{"compound": "Ca2GaPN4", "space_group": "Pmn2_1", "method": "ML-r²SCAN", "shear modulus [GPa]": 57}
{"compound": "Pd5Zn", "space_group": "C2/m", "method": "ML-r²SCAN", "shear modulus [GPa]": 50}
{"compound": "Y2Ru3BeSi4", "space_group": "P-4m2", "method": "ML-r²SCAN", "shear modulus [GPa]": 72}
{"compound": "Li3Si13O10N6", "space_group": "P4/mmm", "method": "ML-r²SCAN", "shear modulus [GPa]": 81}
{"compound": "LiZnAlS3", "space_group": "Cc", "method": "ML-r2SCAN+rVV10", "shear modulus [GPa]": 27.3}
{"compound": "Cu8Ni7HgF32", "space_group": "P1", "method": "ML-r2SCAN+U", "shear modulus [GPa]": 33.1}
{"compound": "MgSc2ZnSb2O2", "space_group": "P-1", "method": "ML-r²SCAN", "shear modulus [GPa]": 30.7}
{"compound": "PdIr2P", "space_group": "Fm-3m", "method": "ML-r²SCAN", "shear modulus [GPa]": 60}